# A fitted model's guesses for known or invented materials (not calculations)

According to ML-HSE06 + SOC, Ge/GaAs0.9375Sb0.0625 on GaAs(001) (remark: this method failed a lab check) has a hole barrier from the first layer into the second of 0.4 eV.
At the ML-HSE06 + SOC level, the InSb0.5P0.5/InAs interface on InAs(110) (remark: this method failed a lab check) shows a hole barrier from the first layer into the second of 0.3 eV.
According to ML-HSE06 + SOC, the AlSb0.125As0.875/Zn0.1875Mg0.8125S0.9375Te0.0625 interface on GaAs(001) (remark: this method failed a lab check) has a hole barrier from the first layer into the second of 1.7 eV.
According to ML-HSE06 + SOC, the Ga0.625In0.375P/InAs interface on Al0.625Ga0.375Sb(001) (remark: this method failed a lab check) has a hole barrier from the first layer into the second of 0.0 eV.
At the ML-HSE06 + SOC level, the InAs/GaSb0.0625As0.9375 interface on InP(001) (remark: this method failed a lab check) shows a hole barrier from the first layer into the second of -0.1 eV.
At the ML-HSE06 + SOC level, the Ge0.78125Si0.21875/AlAs interface on Si0.875Ge0.125(001) (remark: this method failed a lab check) shows a hole barrier from the first layer into the second of 1.0 eV.
At the ML-HSE06 + SOC level, the Al0.25In0.75As/AlAs interface on In0.5Ga0.5As(001) (remark: this method failed a lab check) shows a hole barrier from the first layer into the second of 0.3 eV.
At the ML-HSE06 + SOC level, Hg0.0625Cd0.9375S0.25Se0.75/MgSe on InP(001) (remark: this method failed a lab check) shows a hole barrier from the first layer into the second of 0.8 eV.
At the ML-HSE06 + SOC level, In0.25Al0.75P/In0.375Al0.625As0.6875P0.3125 on InP(001) (remark: this method failed a lab check) shows a hole barrier from the first layer into the second of -0.2 eV.
At the ML-HSE06 + SOC level, AlAs0.75P0.25/Si0.875Ge0.125 on Si0.34375Ge0.65625(001) (remark: this method failed a lab check) shows a hole barrier from the first layer into the second of -0.6 eV.
At the ML-HSE06 + SOC level, the AlP/In0.4375Al0.5625As0.8125P0.1875 interface on GaAs(001) (remark: this method failed a lab check) shows a hole barrier from the first layer into the second of -0.6 eV.
At the ML-HSE06 + SOC level, the AlSb0.4375P0.5625/Zn0.75Cd0.25S0.4375Te0.5625 interface on In0.8125Ga0.1875As(001) (remark: this method failed a lab check) shows a hole barrier from the first layer into the second of 0.4 eV.
At the ML-HSE06 + SOC level, the Ga0.625In0.375As/In0.5Al0.5As0.5P0.5 interface on InP(001) (remark: this method failed a lab check) shows a hole barrier from the first layer into the second of 0.4 eV.
At the ML-HSE06 + SOC level, the Ga0.625In0.375As/Ga0.5In0.5P interface on Al0.4375Ga0.5625As(001) (remark: this method failed a lab check) shows a hole barrier from the first layer into the second of 0.6 eV.
According to ML-HSE06 + SOC, the In0.125Ga0.875As0.5625Sb0.4375/GaP0.375As0.625 interface on InP(001) (remark: this method failed a lab check) has a hole barrier from the first layer into the second of 0.3 eV.
According to ML-HSE06 + SOC, the InAs/In0.75Al0.25As0.75Sb0.25 interface on InP(001) (remark: this method failed a lab check) has a hole barrier from the first layer into the second of -0.2 eV.